Estimated by a model fitted to DFT

Crystal; Space group; System; Method; Result
bulk 2H-MoS2; -; Na_i interstitial beside a Cl atom occupying a S site; surrogate HSE06; binding energy at E_F = the conduction band's bottom 0.08 eV
wurtzite GaN; P63mc; Al on Ga's site next to Ta on Ga's site; ML-estimated HSE06; binding energy (positive if they attract) (Al_Ga(0) + Ta_Ga(+2) → Al_Ga–Ta_Ga(+2)) 0 eV